1. ordered CaBeSb1.2As0.8Au2 (I-42m): ML-r2SCAN meta-GGA crystallographic density Dx 8.45 g/cm^3
2. Ti2Pd5Ni (Pbam): ML-r2SCAN meta-GGA cell volume per atom 14.2 Å³/atom
3. Pt4NaGeS (Cmcm): ML-r2SCAN meta-GGA DOS at the Fermi level 0.339 per eV per atom
4. ordered CuGaSe0.5S1.5 (C2), F substitutional on Se, growth conditions giving the lowest defect formation energy: ML-r²SCAN with HSE06 band edges (remark: further charges may be stable) defect formation energy at the valence band maximum (q = +1) 0.56 eV
5. V5Pd4Ga (P4/mmm): ML-r2SCAN meta-GGA B/G 2.06
6. BaSc2O3 (Immm): ML-r2SCAN meta-GGA interband part of Im ε(ω) at a photon energy of 5 eV 2.15
7. SrPtZn2Sn (Imm2): ML-r2SCAN meta-GGA atomization energy per atom 3.28 eV/atom
8. CaSnSe3 (R-3): ML-r²SCAN+rVV10 Young's modulus of elasticity 54 GPa